# Values estimated by a neural network for known or invented materials (not first-principles results)

formula	symmetry	theory	electron density-of-states effective mass [m_0]
Cs2ReOBr5	I4mm	ML-r2SCAN+U	4.0
C14H8Cl5O3PS	P-1	ML-r2SCAN+rVV10	6.7
CuHfF6	Fm-3m	ML-DFT-r2SCAN	5.2
AuV(HSeO4)2	P21212	ML-r2SCAN+U	8.5
Cd14TiSe16	P-421m	ML-r2SCAN+rVV10	0.155
RbB(NH2)4	P4/n	ML-r2SCAN+rVV10	0.51
CsSeO3F	I-4m2	ML-DFT-r2SCAN	0.69
NiSn2O5	Cc	ML-r2SCAN+U	0.27
BaRh2Nb2O9	Fmm2	ML-r2SCAN+U	3.7
Ge4Ta2O9	Cc	ML-r2SCAN+U	3.6
MgGa4O8	Pc	ML-r2SCAN+U	0.82
As8ClO8F7	Pmmn	ML-r2SCAN+rVV10	2.57
YCoH6	R-3m	ML-DFT-r2SCAN	1.91
AlBi14RhSe7O17	P63/mmc	ML-DFT-r2SCAN	0.66
C12H8O14Sr2	P-1	ML-r2SCAN+rVV10	7.0
BaCo2(TaO4)2	R-3	ML-r2SCAN+U	6.7